Surrogate-model predictions

Sn (101) on a Co2FeGa (111) substrate was studied in ML-r²SCAN+rVV10, where its work of separation equals 3.2 J/m².
BaMoO4 (001) on an orthorhombic BaTiO3 (100) substrate was studied in ML-r²SCAN+rVV10, where its work of separation equals 1.18 J/m².
CuPd (110) in contact with Ti-ended orthorhombic perovskite-structured CaTiO3 (010) was studied in ML-r²SCAN+rVV10 (remark: this method failed a lab check: a work of adhesion's change between two substrates), where its work of separation equals 1.27 J/m².
Fm-3m LiBr(100) on F-43m ZnTe(100) was studied in ML-r²SCAN+rVV10, where its work of separation equals 0.24 J/m².
AuBr (001) on a La2O2S (0001) substrate was studied in ML-r²SCAN+rVV10, where its work of separation equals 0.24 J/m².
SrHg (110) on a Ho (10-10) substrate was studied in ML-r²SCAN+rVV10, where its work of separation equals 1.64 J/m².
Within ML-r²SCAN+rVV10, FePd (001) on a Fe (100) substrate is found to have a work of separation of 5.3 J/m².
Within ML-r²SCAN+rVV10, Fe (111) on a CdSnP2 (110) substrate (remark: this method failed a lab check: work of separation) is found to have a work of separation of 2.62 J/m².
Within ML-r²SCAN+rVV10, Cu (111) on a GaGeTe (0001) substrate (remark: this method failed a lab check: work of separation) is found to have a work of separation of 0.68 J/m².
WSi2 (110) on a ScPd3 (100) substrate was studied in ML-r²SCAN+rVV10, where its work of separation equals 3.85 J/m².
Nb3Se4 (10-10) on a Pb2OClF (001) substrate was studied in ML-r²SCAN+rVV10 (remark: this method failed a lab check: work of separation), where its work of separation equals 0.78 J/m².
Bi2Ru2O7 (100) on a TlAlF4 (001) substrate was studied in ML-r²SCAN+rVV10 (remark: this method failed a lab check: work of separation), where its work of separation equals 0.9 J/m².
Ti6Ge5 (010) on a SnO (001) substrate was studied in ML-r²SCAN+rVV10 (remark: this method failed a lab check: work of separation), where its work of separation equals 0.92 J/m².
LuIr2 (100) on a NdPt2 (110) substrate was studied in ML-r²SCAN+rVV10, where its work of separation equals 3.82 J/m².
CaPdF6 (01-12) on a hexagonal GaN (11-20) substrate was studied in ML-r²SCAN+rVV10, where its work of separation equals 1.38 J/m².
Within ML-r²SCAN+rVV10, hexagonal CdS (0001)A on a Rb2HgO2 (101) substrate is found to have a work of separation of 0.65 J/m².
Im-3m Mo(110) on Pnma PbBr2(100) was studied in ML-r²SCAN+rVV10 (remark: this method failed a lab check: work of separation), where its work of separation equals 1.34 J/m².
Within ML-r²SCAN+rVV10, Bi2Te2S (0001) on a GaSb (111)B substrate is found to have a work of separation of 0.34 J/m².
Within ML-r²SCAN+rVV10, TiSb2 (112) on a Ta2O5 (100) substrate (remark: this method failed a lab check: work of separation) is found to have a work of separation of 1.24 J/m².
NiSi (001) on a Ho (0001) substrate was studied in ML-r²SCAN+rVV10, where its work of separation equals 3.67 J/m².
Within ML-r²SCAN+rVV10, ScAlN2 (010) [wurtzite (10-10)] on a BaPbO3 (001) substrate is found to have a work of separation of 2.28 J/m².
CaCrO4 (100) on a Ba2PbO4 (112) substrate was studied in ML-r²SCAN+rVV10, where its work of separation equals 0.83 J/m².
LaGaO3 (001) on a Li2S (110) substrate was studied in ML-r²SCAN+rVV10, where its work of separation equals 1.52 J/m².
Within ML-r²SCAN+rVV10, Sr2NI (0001) on a K2PdCl4 (100) substrate is found to have a work of separation of 0.13 J/m².
Al (100) on a TiO2 (101) [P42/mnm] substrate was studied in ML-r²SCAN+rVV10 (remark: this method failed a lab check: work of separation), where its work of separation equals 1.46 J/m².
Within ML-r²SCAN+rVV10, Sr2In2O5 (100) on an AlAs (110) substrate is found to have a work of separation of 2.51 J/m².
Within ML-r²SCAN+rVV10, LaPb3 (110) on a TaP (001) substrate is found to have a work of separation of 2.82 J/m².
Within ML-r²SCAN+rVV10, P-421c Pd4S(100) on Pnnm CuSe2(010) is found to have a work of separation of 1.94 J/m².
Within ML-r²SCAN+rVV10, KBr (110) on an AlAs (110) substrate is found to have a work of separation of 0.31 J/m².
GaF3 (10-14) on a NaCl (110) substrate was studied in ML-r²SCAN+rVV10, where its work of separation equals 0.81 J/m².
Within ML-r²SCAN+rVV10, RbDyS2 (0001) on a V2O5 (001) substrate is found to have a work of separation of 0.53 J/m².
YNi2 (111) on a MoSi2 (110) substrate was studied in ML-r²SCAN+rVV10, where its work of separation equals 3.31 J/m².